Estimates from a network trained on simulations.

With ML-HSE06 + spin-orbit coupling, we obtain for the junction between In0.3125Al0.125Ga0.5625As0.25P0.75 and In0.3125Al0.6875As, coherently strained to (001)-oriented GaAs (remark: this method failed a lab check) a valence-band edge of In0.3125Al0.125Ga0.5625As0.25P0.75 above that of In0.3125Al0.6875As of -0.15 eV.

Calculations on Cd0.125Zn0.875O/Al0.875Ga0.125N on ZnO(10−10) with ML-HSE06 + spin-orbit coupling (remark: this method failed a lab check) yield a valence-band edge of Cd0.125Zn0.875O above that of Al0.875Ga0.125N of 0.52 eV.

Calculations on Si0.03125Ge0.96875/In0.375Ga0.625P on Ge(001) with ML-HSE06 + spin-orbit coupling (remark: this method failed a lab check) yield a valence-band edge of Si0.03125Ge0.96875 above that of In0.375Ga0.625P of 0.90 eV.

Calculations on the junction between GaAs0.5P0.5 and GaAs0.125P0.875, coherently strained to (001)-oriented GaP with ML-HSE06 + spin-orbit coupling (remark: this method failed a lab check) yield a valence-band edge of GaAs0.5P0.5 above that of GaAs0.125P0.875 of 0.28 eV.

With ML-HSE06 + spin-orbit coupling, we obtain for the junction between In0.4375Ga0.5625As0.9375Sb0.0625 and Al0.8125Ga0.1875As0.1875Sb0.8125, coherently strained to (110)-oriented InP (remark: this method failed a lab check) a valence-band edge of In0.4375Ga0.5625As0.9375Sb0.0625 above that of Al0.8125Ga0.1875As0.1875Sb0.8125 of -0.32 eV.

With ML-HSE06 + spin-orbit coupling, we obtain for the junction between In0.75Al0.25As and In0.75Al0.25As0.0625P0.9375, coherently strained to (001)-oriented InP (remark: this method failed a lab check) a valence-band edge of In0.75Al0.25As above that of In0.75Al0.25As0.0625P0.9375 of 0.41 eV.

With ML-HSE06 + spin-orbit coupling, we obtain for the junction between In0.875Ga0.125As and In0.25Al0.75As, coherently strained to (001)-oriented In0.84Al0.16As (remark: this method failed a lab check) a valence-band edge of In0.875Ga0.125As above that of In0.25Al0.75As of 0.21 eV.

With ML-HSE06 + spin-orbit coupling, we obtain for the junction between In0.8125Ga0.1875As and In0.4375Al0.5625As0.25P0.75, coherently strained to (001)-oriented GaSb (remark: this method failed a lab check) a valence-band edge of In0.8125Ga0.1875As above that of In0.4375Al0.5625As0.25P0.75 of 0.28 eV.

With ML-HSE06 + spin-orbit coupling, we obtain for the junction between In0.25Al0.6875Ga0.0625As0.75P0.25 and GaAs0.875Sb0.125, coherently strained to (001)-oriented GaAs (remark: this method failed a lab check) a valence-band edge of In0.25Al0.6875Ga0.0625As0.75P0.25 above that of GaAs0.875Sb0.125 of -0.65 eV.

With ML-HSE06 + spin-orbit coupling, we obtain for the junction between In0.4375Ga0.5625As0.1875P0.8125 and In0.125Al0.375Ga0.5As0.8125P0.1875, coherently strained to (001)-oriented GaAs0.4375P0.5625 (remark: this method failed a lab check) a valence-band edge of In0.4375Ga0.5625As0.1875P0.8125 above that of In0.125Al0.375Ga0.5As0.8125P0.1875 of -0.11 eV.

With ML-HSE06 + spin-orbit coupling, we obtain for the junction between Ge0.875Sn0.125 and GaP, coherently strained to (001)-oriented Al0.875Ga0.125As (remark: this method failed a lab check) a valence-band edge of Ge0.875Sn0.125 above that of GaP of 1.06 eV.

With ML-HSE06 + spin-orbit coupling, we obtain for Zn0.4375Cd0.5625Se/Al0.8125Ga0.1875Sb on InAs(001) (remark: this method failed a lab check) a valence-band edge of Zn0.4375Cd0.5625Se above that of Al0.8125Ga0.1875Sb of -1.15 eV.

Calculations on In0.6875Al0.3125As/GaSb on In0.55Ga0.45As(001) with ML-HSE06 + spin-orbit coupling (remark: this method failed a lab check) yield a valence-band edge of In0.6875Al0.3125As above that of GaSb of -0.96 eV.

Calculations on the junction between Cd0.125Mg0.875Te and Hg0.625Mg0.375Te, coherently strained to (110)-oriented CdTe with ML-HSE06 + spin-orbit coupling (remark: this method failed a lab check) yield a valence-band edge of Cd0.125Mg0.875Te above that of Hg0.625Mg0.375Te of -0.66 eV.

Calculations on the junction between Al0.6875Ga0.3125P0.625Sb0.375 and In0.125Ga0.875As0.6875P0.3125, coherently strained to (001)-oriented GaAs with ML-HSE06 + spin-orbit coupling (remark: this method failed a lab check) yield a valence-band edge of Al0.6875Ga0.3125P0.625Sb0.375 above that of In0.125Ga0.875As0.6875P0.3125 of 0.15 eV.

With ML-HSE06 + spin-orbit coupling, we obtain for the junction between In0.8125Al0.1875P and GaAs0.625Sb0.375, coherently strained to (001)-oriented InP (remark: this method failed a lab check) a valence-band edge of In0.8125Al0.1875P above that of GaAs0.625Sb0.375 of -0.84 eV.

With ML-HSE06 + spin-orbit coupling, we obtain for the junction between AlAs0.3125P0.6875 and In0.125Al0.8125Ga0.0625P, coherently strained to (110)-oriented Al0.25Ga0.75As (remark: this method failed a lab check) a valence-band edge of AlAs0.3125P0.6875 above that of In0.125Al0.8125Ga0.0625P of 0.06 eV.

With ML-HSE06 + spin-orbit coupling, we obtain for the junction between AlAs0.875P0.125 and ZnTe, coherently strained to (110)-oriented GaAs (remark: this method failed a lab check) a valence-band edge of AlAs0.875P0.125 above that of ZnTe of -0.88 eV.

With ML-HSE06 + spin-orbit coupling, we obtain for the junction between GaAs and Hg0.3125Zn0.6875S, coherently strained to (001)-oriented In0.4375Al0.5625As (remark: this method failed a lab check) a valence-band edge of GaAs above that of Hg0.3125Zn0.6875S of 0.97 eV.

Calculations on the junction between Al0.4375Ga0.5625Sb and In0.1875Al0.8125As0.5Sb0.5, coherently strained to (001)-oriented GaSb with ML-HSE06 + spin-orbit coupling (remark: this method failed a lab check) yield a valence-band edge of Al0.4375Ga0.5625Sb above that of In0.1875Al0.8125As0.5Sb0.5 of 0.39 eV.

Calculations on the junction between AlAs0.1875Sb0.8125 and Cd0.6875Mg0.3125S0.75Te0.25, coherently strained to (110)-oriented InAs with ML-HSE06 + spin-orbit coupling (remark: this method failed a lab check) yield a valence-band edge of AlAs0.1875Sb0.8125 above that of Cd0.6875Mg0.3125S0.75Te0.25 of 1.17 eV.

Calculations on the junction between GaSb and GaAs, coherently strained to (001)-oriented InP with ML-HSE06 + spin-orbit coupling (remark: this method failed a lab check) yield a valence-band edge of GaSb above that of GaAs of 0.67 eV.

With ML-HSE06 + spin-orbit coupling, we obtain for the junction between In0.625Al0.0625Ga0.3125As and In0.625Al0.375As, coherently strained to (001)-oriented In0.875Al0.125As (remark: this method failed a lab check) a valence-band edge of In0.625Al0.0625Ga0.3125As above that of In0.625Al0.375As of 0.16 eV.

Calculations on the junction between Si0.34375Ge0.65625 and Si0.09375Ge0.84375Sn0.0625, coherently strained to (001)-oriented Si with ML-HSE06 + spin-orbit coupling (remark: this method failed a lab check) yield a valence-band edge of Si0.34375Ge0.65625 above that of Si0.09375Ge0.84375Sn0.0625 of -0.40 eV.